Within ML-DFT-r2SCAN, Pd2AlSn (I4/mmm) is found to have an absorption cross section per particle volume (C_abs/V) for a small sphere immersed in water, 700 to 1350 nm of 5.1 μm²/μm³.